ML-r²SCAN predicts that F2O4Pb2Se [C2/c, no. 15] has a hole mass of 1.64 m_0.